SbCuZn₂Au₂Si₂Te₈ (P2) by ML-hybrid DFT (HSE06) => estimated bandgap 1.00 eV
ScLuGe₂O₇ (C2/m), Lu diffusion via vacancies, ion charge: 3, path: the easiest by ML-r2SCAN on a learned potential's paths => E_mig 2.12 eV
TaSiON glass (22.2 at.% Ta, 9.1 at.% Si, 59.1 at.% O and 9.6 at.% N) by ML-DFT (r2SCAN) (remark: a learned potential made the glass) => estimated Eg (with band tails) 2.94 eV
Ga₄Sb₃As (P4̄3m), Ca substitutional on Ga by ML-DD-RSH-CAM (remark: further charges may be stable) => trap level Et − Ev (0/-) 0.00 eV
Gd₂As₄O₉ (P1̄) by ML-DFT (r2SCAN) => shear modulus 25.7 GPa
CoTiO₄ (cobalt titanium oxide) (Cmmm) by ML-DFT (r2SCAN) => shear modulus 119 GPa
Ag₄TeS₅ (R3m) by ML-DFT (r2SCAN) (remark: without LO-TO splitting) => top zone-centre optical mode 361 cm-1
tantalum lead silicon oxide glass (Pb/(Ta+Pb+Si) = 0.21, Si/(Ta+Pb+Si) = 0.11) by ML-r2SCAN+rVV10 (remark: a learned potential made the glass) => per-atom formation energy -2.81 eV per atom